Machine-learning estimates, not calculations

When NbSe$_3$(001)/TiAlN$_2$(001) [rock salt (100)] is calculated with ML-estimated r²SCAN+rVV10, the ideal work of separation is 1.48 J/m².
When the Fe(110)–YAlO$_3$(001) interface is calculated with ML-estimated r²SCAN+rVV10 (remark: this method failed a lab check: a work of adhesion's change between two substrates), the ideal work of separation is 1.78 J/m².
We ran ML-estimated r²SCAN+rVV10 on CdSiAs$_2$(101)/ZnTe(100) and found that its ideal work of separation is 0.53 J/m².
When RbAu(100)/CdSnP$_2$(100) is calculated with ML-estimated r²SCAN+rVV10, the ideal work of separation is 1.18 J/m².
When PdCu$_3$(100)/Cs$_2$TeBr$_6$(100) is calculated with ML-estimated r²SCAN+rVV10 (remark: this method failed a lab check: work of separation), the ideal work of separation is 0.36 J/m².
We ran ML-estimated r²SCAN+rVV10 on TiAl$_3$(001)/Be(10$\bar{1}$1) and found that its ideal work of separation is 3.32 J/m².
We ran ML-estimated r²SCAN+rVV10 on P63/mmc ZrNi3(10-10) on P63/mmc Hf(0001) and found that its ideal work of separation is 4.86 J/m².
When Cu$_2$CdSnTe$_4$(101)/RbDyO$_2$(10$\bar{1}$4) is calculated with ML-estimated r²SCAN+rVV10, the ideal work of separation is 0.57 J/m².